Ca2MgRh4Ge3 (space group P-4m2) | ML-DFT (r2SCAN) | elastic constant C12 90 GPa
TbCoSi (space group P4/nmm) | ML-DFT (r2SCAN) | elastic constant C12 51 GPa
Ca3HfPt4 (space group P4/mmm) | ML-DFT (r2SCAN) | elastic constant C12 72 GPa
LaYPd4Sr2 (space group P-6m2) | ML-DFT (r2SCAN) | elastic constant C12 50 GPa